Compound & Symmetry & Functional & Predicted spin-orbit-corrected direct band-gap energy [eV] \\
\hline
Ba3Mg2P4 & C2/m & ML-HSE & 0.44 \\
Cu1 Lu3 O5 & #11 & ML-HSE & 3.79 \\
Pt2 Sc1 Sn2 Ta1 & #31 & ML-HSE & 1.25 \\
Si2CO2 & I41/amd & ML-r²SCAN+rVV10 & 3.43 \\
H10 Ir2 K2 Na1 Th1 & #147 & ML-r²SCAN & 1.52 \\
Cu1 Se3 Sn1 Zr1 & #19 & ML-HSE & 1.02 \\
Ag3 F7 Mo1 & #8 & ML-HSE & 2.17 \\
ordered Cs0.5Rb0.5GaBF7 & #61 & ML-HSE & 8.80 \\